Machine-learning estimates, not calculations

interface between Be(0001) and Sn-terminated SrSnO3(010) | estimated r²SCAN+rVV10 (remark: this method failed a lab check: a work of adhesion's change between two substrates) | work of separation 2.4 J/m²
C49 ZrSi2(010) deposited on hexagonal ScB2(0001) | estimated r²SCAN+rVV10 | work of separation 4.5 J/m²
orthorhombic BaZnF4(010) deposited on tetragonal AgInS2(110) | estimated r²SCAN+rVV10 | work of separation 0.6 J/m²
Fm-3m Pt(111) on Pnma ZrPtGe(001) | estimated r²SCAN+rVV10 | work of separation 4.1 J/m²
bcc Cr(110) deposited on cubic Ge(110) | estimated r²SCAN+rVV10 (remark: this method failed a lab check: work of separation) | work of separation 3.1 J/m²
tetragonal YB4(001) deposited on wolframite-type InNbO4(010) | estimated r²SCAN+rVV10 (remark: this method failed a lab check: work of separation) | work of separation 2.8 J/m²
face-centered cubic Pt(110) deposited on L12 VRh3(100) | estimated r²SCAN+rVV10 | work of separation 5.6 J/m²
rhombohedral Sb(01-15) deposited on tetragonal VNi3(112) | estimated r²SCAN+rVV10 | work of separation 2.3 J/m²